# Machine-learning estimates for real and hypothetical materials

Calculations on AgTa3O8(11-2) surface (space group P21/c) (from the bulk band edges) with ML-r²SCAN yield an E_vac − E_VBM of 7.19 eV.

Calculations on C11H14OS (space group P-1) with ML-r2SCAN and r2SCAN+rVV10 yield an ε∞ of 2.89.

With ML-r2SCAN+rVV10, we obtain for glassy InGaSiOx (In:Ga:Si = 58:33:9) (remark: a learned potential made the glass) a ΔEf of -1.97 eV atom⁻¹.

With ML-r2SCAN+rVV10, we obtain for monolayer SnSe on Sb(0001) an unrelaxed W_sep of 0.37 J m-2.